Co8IrS8 (Im-3m); ML-r²SCAN; reflectance (λ = 633 nm) 57.7 %